{"formula": "SrLa2Si6", "sg": "P4/mbm", "case": "Si and Sr on each other's sites, charge: 0", "xc": "ML-DFT (r2SCAN)", "total energy change on exchanging the positions of two nearby atoms [eV]": 3.4}
{"formula": "In (101) deposited on GaP (110)", "xc": "ML-r2SCAN+rVV10", "remark": "this method failed a lab check", "ideal work of separation (W_sep) [J/m²]": 0.9}
{"formula": "KNb0.5Sb0.5O3/LaScO3 on Ba0.5Pb0.5SnO3(001)", "xc": "an ML model of a dielectric-dependent hybrid with spin–orbit coupling", "remark": "this method failed a lab check", "valence band lineup (KNb0.5Sb0.5O3 measured from LaScO3) [eV]": -0.1}
{"formula": "TiV6Ge", "sg": "Pm-3", "xc": "ML-DFT (r2SCAN)", "enthalpy of formation [eV atom⁻¹]": -0.2}
{"formula": "Ag", "case": "dilute W solute", "xc": "ML-DFT (r2SCAN)", "heat of solution with respect to the pure elemental solute [eV]": 3.4}
{"formula": "CdF2", "sg": "Pbcn", "case": "F vacancy", "xc": "ML-r2SCAN with HSE06 band edges", "remark": "further charges may be stable", "ε(1-/0) − Ev [eV]": 4.8}
{"formula": "junction between ZnSeTe (Te content 56.25%) and HgZnTe (Hg content 31.25%) grown on ZnTe(001)", "xc": "ML-HSE06 with spin–orbit coupling", "remark": "this method failed a lab check", "valence band lineup (ZnSe0.4375Te0.5625 measured from Hg0.3125Zn0.6875Te) [eV]": -0.4}
{"formula": "BaLaW2ON5", "sg": "Cm", "case": "vacancy-mediated O self-diffusion, ion charge: -2, path: the easiest", "xc": "ML-r2SCAN on a learned potential's paths", "diffusion barrier [eV]": 1.9}
{"formula": "Nb6FeRh", "sg": "Pm-3", "xc": "ML-DFT (r2SCAN)", "plasma frequency [eV]": 3.1}
{"formula": "Os (0001) bonded to NbSi2 (0001)", "xc": "ML-r2SCAN+rVV10", "remark": "this method failed a lab check", "separation work [J/m²]": 5.3}
{"formula": "Sc2Pt on a Ge (110) substrate", "xc": "ML-DFT (r2SCAN)", "interface energy E_int [J/m²]": -0.3}
{"formula": "Ta4Nb2Ga3Rh3", "sg": "C2", "case": "Ga and Rh on each other's sites, charge: 0", "xc": "ML-DFT (r2SCAN)", "total energy change on exchanging the positions of two nearby atoms [eV]": 0.5}
{"formula": "ZnAl2Se4 (100)/InP (110)", "xc": "ML-r2SCAN+rVV10 with HSE06 band edges", "valence band lineup (ZnAl2Se4 measured from InP) [eV]": -0.9}
{"formula": "Xe (110)/AgInSe2 (101)", "xc": "ML-r2SCAN+rVV10 with HSE06 band edges", "valence band lineup (Xe measured from AgInSe2) [eV]": -2.4}
{"formula": "CdI2", "sg": "Fddd", "xc": "ML-hybrid DFT (HSE06)", "estimated band gap Eg [eV]": 3.2}
{"formula": "Nb2W6Mn(10-11) surface", "sg": "P-3m1", "xc": "ML-DFT (r2SCAN)", "electron work function [eV]": 4.0}
{"formula": "YP", "sg": "P63mc", "case": "P on the Y site", "xc": "ML-DD-RSH-CAM", "remark": "further charges may be stable", "ε(0/1+) − Ev [eV]": 0.8}
{"formula": "Ti8AgGeB", "sg": "P63/mmc", "xc": "ML-DFT (r2SCAN)", "plasma frequency [eV]": 1.9}
{"formula": "Si2TeS3", "sg": "P21", "case": "(100) surface", "xc": "ML-r2SCAN+rVV10", "valence band maximum below the vacuum level [eV]": 5.9}
{"formula": "GaTaF6", "sg": "P2/c", "xc": "ML-r2SCAN+U", "average electron effective mass [m₀]": 8}
{"formula": "Zn2Cu6NiF18", "sg": "Pnnm", "xc": "ML-DFT (r2SCAN)", "estimated band gap Eg [eV]": 1.1}
{"formula": "Al host with Sn solute at T = 450 K", "xc": "ML-DFT (r2SCAN)", "free energy change per solute atom on segregation from the bulk to grain boundaries [eV]": -0.7}
{"formula": "KYO2", "sg": "R-3m", "xc": "ML-DFT (r2SCAN)", "bulk modulus B0 [GPa]": 89}
{"formula": "SrWO4 (101)/BAs (110)", "xc": "ML-r2SCAN+rVV10 with HSE06 band edges", "valence band lineup (SrWO4 measured from BAs) [eV]": -2.6}
{"formula": "P-3m1 HfS2(0001) on P63/mmc Na3As(10-10), fit 2", "xc": "ML-r2SCAN+rVV10", "remark": "this method failed a lab check", "ideal work of separation (W_sep) [J/m²]": 0.5}
{"formula": "Nb3Pt on a Ge (110) substrate", "xc": "ML-r2SCAN with HSE06 band edges", "remark": "this method failed a lab check", "electron Schottky barrier [eV]": 0.5}
{"formula": "Ti5Ta2N10", "sg": "C2/m", "case": "(31-2) surface", "xc": "ML-DFT (r2SCAN)", "valence band maximum below the vacuum level [eV]": 5.4}
{"formula": "Si43C36H21 glass (2.535 g/cc)", "xc": "ML-r2SCAN+rVV10", "remark": "a learned potential made the glass", "ΔEf [eV atom⁻¹]": 0.1}
{"formula": "ZnBiSb", "sg": "P3m1", "case": "(11-20) surface", "xc": "ML-DFT (r2SCAN)", "electron work function [eV]": 4.2}
{"formula": "junction between Ba0.5Pb0.5TiO3 and PbTiO3 grown on SrTiO3(001)", "xc": "an ML model of a dielectric-dependent hybrid with spin–orbit coupling", "remark": "this method failed a lab check", "valence band lineup (Ba0.5Pb0.5TiO3 measured from PbTiO3) [eV]": -0.1}
{"formula": "Ge67S33 glass", "xc": "ML-r2SCAN with HSE06's shift", "remark": "a learned potential made the glass; this method failed a lab check", "estimated Tauc bandgap Eg [eV]": 0.5}
{"formula": "BaP", "sg": "P-62m", "xc": "ML-r2SCAN and r2SCAN+rVV10", "static dielectric constant ε0": 13}